Task: estimate the ML-r2SCANh result for Zn2HfGeO6 [No. 33].
Answer: high-frequency dielectric constant 3.8